ML-r2SCAN+rVV10 gives ZrO₂-SnO₂-HfO₂ glass (molar ratio 53:39:8) (remark: a learned potential made the glass) an avg. CN of cations of 6.26.
ML-r2SCAN+rVV10 gives HfO₂-SiO₂-La₂O₃ glass (molar ratio 74.9:22.6:2.6) (remark: a learned potential made the glass) an avg. CN of cations of 5.85.